- Ta–GaN (0001) interface: ML-r²SCAN with HSE06 band edges (remark: this method failed a lab check) Schottky barrier to the conduction band 0.58 eV
- LaPd5 on 4H-SiC(000-1): ML-r²SCAN with HSE06 band edges (remark: this method failed a lab check) Schottky barrier to the conduction band 1.28 eV